Calculated results with some random noise added

Formula	Symmetry	System	Theory	Result
monoclinic HfO2	P21/c	Mg in place of one Hf atom paired with Ta replacing a Hf atom	approximate HSE06	E(-1/-2) − E_VBM 5.25 eV
HfZrO4	Pc	Al_Zr substitution next to a missing O atom, an ordered alloy	approximate HSE06	+2/+1 charge-state transition energy above the VBM 0.48 eV
monoclinic ZrO2	-	Y on Zr's site next to interstitial H	approximate HSE06	+1/0 charge-state transition energy above the VBM 0.55 eV